Formula & Symmetry & Theory & Spin polarisation at Fermi level [%] \\
\hline
Cu$_3$MnSe$_2$S$_2$ & C2, no. 5 & ML-r2SCAN & 81 \\